Output of a DFT surrogate (not first-principles results).

Crystal & Space group & Functional & Electronic permittivity \\
\hline
CdZnSeS & #160 & ML-r2SCAN and HSE06 & 5.69 \\